Values estimated by a neural network (not calculations)

With ML-r2SCAN, we obtain for K6MnTe4 (P6_3mc, #186) a slope of ln(magnetic moment) vs. ln(volume) of 0.01.